Machine-learning estimates, not calculations

At the ML-HSE06 level, Sc on Hf's site next to interstitial O in HfZrO4 (Pc) (an ordered alloy) shows a binding energy (positive if they attract) (Sc_Hf(0) + O_i(+2) → Sc_Hf–O_i(+2)) of 0.73 eV.

According to surrogate HSE06, the complex formed by a substitutional sulfur impurity at the oxygen site and a substitutional rhenium impurity at the zirconium site in baddeleyite (O₂Zr) has a binding energy (positive if they attract) (Re_Zr(+3) + S_O(+4) → Re_Zr–S_O(+7)) of -1.78 eV.

At the ML-HSE06 level, Nb on Ti's site next to Sn on Ti's site in rutile TiO2 (P42/mnm) shows a binding energy (positive if they attract) (Fermi level at the host's own trapped hole's level) of -0.06 eV.

At the ML-estimated HSE06 level, the complex formed by interstitial oxygen and a substitutional arsenic impurity at the oxygen site in alpha-quartz O₂Si shows a binding energy (positive if they attract) (Fermi level at the valence band's top) of 4.05 eV.

According to ML-HSE06, the complex formed by a substitutional iron impurity at the tungsten site and a substitutional barium impurity at the tungsten site in 2H-Se₂W (P6₃/mmc, #194) has a binding energy (positive if they attract) (Ba_W(-1) + Fe_W(0) → Ba_W–Fe_W(-1)) of 0.5 eV.

According to ML-HSE06, the complex formed by the oxygen vacancy and a substitutional lanthanum impurity at the germanium site in α-quartz GeO₂ (P3₁21, #152) has a binding energy (positive if they attract) (Fermi level at mid-gap) of 2.72 eV.

According to ML-HSE06, Ag on Al's site next to Te on O's site in α-Al2O3 (R-3c) has a binding energy (positive if they attract) (Ag_Al(0) + Te_O(+2) → Ag_Al–Te_O(+2)) of 3.33 eV.

At the ML-estimated HSE06 level, the complex formed by the tellurium vacancy and a substitutional nitrogen impurity at the tellurium site in zincblende CdTe (F4̄3m, #216) shows a binding energy (positive if they attract) (between neutral defects) of 1.43 eV.

At the ML-HSE06 level, the complex formed by the sodium interstitial and a substitutional sodium impurity at the silicon site in zincblende Si₀.₅Ge₀.₅ (an ordered alloy) shows a binding energy (positive if they attract) (Na_Si(-2) + Na_i(+1) → Na_Si–Na_i(-1)) of 1.07 eV.

At the ML-estimated HSE06 level, Ca on Ga's site next to Na on Ga's site in β-Ga2O3 (C2/m) shows a binding energy (positive if they attract) (Fermi level at the conduction band's bottom) of -0.78 eV.

At the estimated HSE06 level, the complex formed by a substitutional tin impurity at the hafnium site and a substitutional nitrogen impurity at the oxygen site in monoclinic HfO₂ (P2₁/c, #14) shows a binding energy (positive if they attract) (N_O(+2) + Sn_Hf(0) → N_O–Sn_Hf(+2)) of 0.39 eV.

At the surrogate HSE06 level, the complex formed by the hydrogen interstitial and the silicon vacancy in sinoite (N₂OSi₂) shows a binding energy (positive if they attract) (v_Si(-2) + H_i(+1) → v_Si–H_i(-1)) of 3.95 eV.

According to ML-HSE06, In on Zn's site next to interstitial Li in wurtzite ZnO (P63mc) has a binding energy (positive if they attract) (In_Zn(+1) + Li_i(+1) → In_Zn–Li_i(+2)) of -0.49 eV.

At the estimated HSE06 level, the complex formed by a substitutional scandium impurity at the indium site and a substitutional aluminum impurity at the indium site in c-In₂O₃ shows a binding energy (positive if they attract) (Al_In(0) + Sc_In(0) → Al_In–Sc_In(0)) of -0.02 eV.

At the ML-estimated HSE06 level, interstitial Cl next to interstitial H in 2H-MoS2 (P63/mmc) shows a binding energy (positive if they attract) (Fermi level at the valence band's top) of 0 eV.

At the ML-predicted HSE06 level, the complex formed by the fluorine interstitial and sulfur on a lattice site in diamond (C) shows a binding energy (positive if they attract) (S_C(+2) + F_i(-1) → S_C–F_i(+1)) of 2.75 eV.